Crystal & Space group & Case & Theory & Result \\
\hline
CdGa$_4$P$_4$S & R3m & at 300 kelvin & ML-r2SCAN+rVV10 & lattice thermal conductivity in 100 nm grains 10.7 W/(m K) \\
BaLaPd$_4$Pb$_2$ & P-6m2 & - & ML-r2SCAN & interband ε2 (1.25 eV) 9.8 \\